Rough figures, taken from calculations and perturbed at random

## HfZrO4 [Pc], Al on Zr's site next to Ta on Hf's site, an ordered alloy
approximate HSE06 results
binding energy associated with Al_Zr(0) + Ta_Hf(+1) → Al_Zr–Ta_Hf(+1): 0.31 eV

## α-Al2O3, N on the O sublattice with Hf on the Al sublattice as its nearest neighbour
approximate HSE06 results
complex binding energy for total charge +1: 0.46 eV

## cubic diamond (C), Al_C-O_C pair
approximate HSE06 results
charge-conserving binding energy for Al_C(-1) + O_C(+1) → Al_C–O_C(0): 4.66 eV

## c-BN, H interstitial next to an extra, interstitial H atom
approximate HSE06 results
neutral complex dissociation energy: 3.54 eV

## 4H-SiC, substitutional S on the C site as a nearest neighbour of the Si monovacancy
approximate HSE06 results
remark: S_C–v_Si can rearrange into a lower defect; v_Si can rearrange into a lower defect
fixed-charge binding energy for S_C(+2) + v_Si(-1) → S_C–v_Si(+1): 3.17 eV

## diamond cubic Si [Fd-3m], nearest-neighbour pair of P on the Si sublattice and Bi occupying one Si site
approximate HSE06 results
binding energy of the +2 complex: -0.3 eV

## zinc-blende GaAs [F-43m], Ga on the As site paired with Mg replacing a Ga atom
approximate HSE06 results
binding energy with pair and constituents neutral: 0.36 eV

## β-Ga2O3, In substituting for Ga paired with an O_i interstitial
approximate HSE06 results
stabilization energy of the pair in In_Ga(0) + O_i(+1) → In_Ga–O_i(+1): -0.27 eV

## monoclinic HfO2 [P21/c], Si_Hf-H_i pair
approximate HSE06 results
binding energy in the neutral charge state: 1.39 eV

## orthorhombic Si2N2O, vacancy of O next to a vacancy of O
approximate HSE06 results
charge-conserving binding energy for v_O(-1) + v_O(-1) → v_O–v_O(-2): 0.24 eV

## bixbyite In2O3, nearest-neighbor pair of Ti substituting for In and a Si atom occupying an In site
approximate HSE06 results
neutral-state association energy: 0.39 eV

## monoclinic ZrO2, H at an interstitial site as a nearest neighbour of the Nb-on-Zr substitution
approximate HSE06 results
pair binding energy at total charge -1: -0.47 eV

## zircon, ZrSiO4, Y on Zr's site next to Y on Zr's site
approximate HSE06 results
binding energy of the pair in charge state 0: 0.47 eV

## wurtzite GaN, In occupying one Ga site in the first coordination shell of Cd at a site normally held by Ga
approximate HSE06 results
charge-neutral pair binding energy: -0.26 eV

## α-quartz SiO2, Sn on Si's site next to Sn on Si's site
approximate HSE06 results
pair binding energy (Sn_Si(-1) + Sn_Si(0) → Sn_Si–Sn_Si(-1)): 0.59 eV

## HfSiO4 [I41/amd], V_Hf vacancy paired with a missing O atom
approximate HSE06 results
remark: the host may rearrange around v_Hf–v_O(+2)
defect-pair binding energy for v_Hf(0) + v_O(+2) → v_Hf–v_O(+2): 1.75 eV

## α-BeO, B on Be's site next to interstitial H
approximate HSE06 results
remark: B_Be–H_i(-4) may not be converged
binding energy of the pair in charge state -4: 0.83 eV

## InGaZnO4 [P2/m], extra O atom between lattice sites and substitutional Sn on the In site on neighbouring sites, an ordered alloy
approximate HSE06 results
binding energy of the neutral pair: 0.21 eV

## wurtzite AlN, Si_Al-V_Al pair
approximate HSE06 results
remark: v_Al can rearrange into a lower defect
defect-pair binding energy for Si_Al(+1) + v_Al(0) → Si_Al–v_Al(+1): 0.51 eV